Approximate values: calculated results with some random noise added.

System: interfacial Sc occupying Al or In lattice sites in the In0.5Al0.5As/InP(001) heterostructure (areal density 1.43 × 10¹⁴ cm⁻²); functional: approximate r2SCAN; E(solute at interface) − E(solute in bulk InP): about 0.0 eV.
We consider interstitial Cl at the In0.25Ga0.75N/GaN(0001) interface (areal density 2.85 × 10¹⁴ cm⁻²), for which the approximate HSE06 E(solute at interface) − E(solute in bulk GaN) is about -1.03 eV.
For a system consisting of the GaP/Si(001) interface containing Cu interstitials (areal density 0.84 × 10¹⁴ cm⁻²), the approximate r2SCAN E(solute at interface) − E(solute in bulk GaP) is -0.71 eV.
For oxygen occupying the nitrogen site at the boundary between the Al0.25Ga0.75N layer and the underlying GaN(0001) (areal density 2.85 × 10¹⁴ cm⁻²), the approximate HSE06 E(solute at interface) − E(solute in bulk GaN) is about 0.0 eV.
For interfacial Mn occupying Al or Ga lattice sites in the AlN/GaN(0001) heterostructure (areal density 2.85 × 10¹⁴ cm⁻²) (remark: a nearly equal site gives another shift), the approximate HSE06 E(solute at interface) − E(solute in bulk AlN) is 0.06 eV.
In this work, the E(solute at interface) − E(solute in bulk Si0.5Ge0.5) for Te substituting for Ge or Si at the interface between Si0.5Ge0.5 and the Ge(001) substrate (areal density 1.55 × 10¹⁴ cm⁻²) (remark: the alloy is an ordered stand-in) at the approximate r2SCAN level is about 0.02 eV.
In the approximate HSE06 description of B in place of Ge or Si at the interface of Ge on Si0.25Ge0.75(001) (1.59×10¹⁴ per cm²) (remark: the alloy is an ordered stand-in), the E(solute at interface) − E(solute in bulk Si0.25Ge0.75) is about -0.03 eV.
